# Approximate values from a learned model for materials that may not exist (not calculations)

- monoclinic SrMnHfN3 (space group P2_1/m): ML-r2SCAN elastic constant (C44) 60.2 GPa
- tetragonal Mg2PrMn3O8 (space group P4/mmm): ML-r²SCAN+U elastic constant (C44) 85.3 GPa
- tetragonal Nd2PdGa12 (space group P4/nbm): ML-r2SCAN elastic constant (C44) 37.6 GPa
- CuGa2PS2 (space group I-4m2): ML-r2SCAN elastic constant (C44) 55.2 GPa
- orthorhombic Mg3Zr3ScAu2 (space group Imm2): ML-r2SCAN elastic constant (C44) 47.5 GPa
- orthorhombic Ba2AlSbSe5 (space group Cmc2_1): ML-r²SCAN+rVV10 elastic constant (C44) 16.2 GPa
- cubic CeSi3Ni10Pt10 (space group Fm-3): ML-r2SCAN elastic constant (C44) 69.0 GPa
- triclinic Fe3Pd12S20 (space group P-1): ML-r2SCAN elastic constant (C44) 27.7 GPa